Estimates, from a fitted model

# ML-estimated band gap [eV]
Cd2.5Sr2.5Ta4O15 3.85
ErCl0.97I0.03O 5.84
CsSbTe3 0.81
P321 Cs3Sb1.78Bi0.22Cl9 2.85
YbZnAsO 1.28
Ca2NiRu0.8Rh0.2O6 0.44
FeBAs2H5NO9 2.91
CrSi3CuSe7 1.53
GeTe0.92Se0.08 0.65
Cmmm Os0.97Pt0.03Cl4 1.39
BiS0.91Se0.09I 1.51
Er(TlS2)3 1.52
Cs4Bi0.95Sb0.05As3Se7 1.13
Rb2Be2Hg2Se5 2.17
Cd3CoAs3 0.45
GdAgSO 2.53
Te0.9Ir0.1O2 2.27
EuGa0.4Cu2Ge0.6Se4 1.68
Zr0.8Al0.2O2 5.36
Ba2(SbS3)(SH)·H2S 2.78
Ge0.96Sb0.04C 2.19
Cs3Bi1.42Sb0.58Br9 2.44
Sr3N2 0.99
F-43m In0.96Al0.04As 0.49